Output of a DFT surrogate (not calculations):

[ML-r²SCAN+rVV10] monoclinic LiCuAl2SbTe3 in Cm: estimated band gap E_g = 0.30 eV
[ML-r²SCAN] tetragonal Zr6Pd2Hg in I4/mmm: estimated band gap E_g = 0.00 eV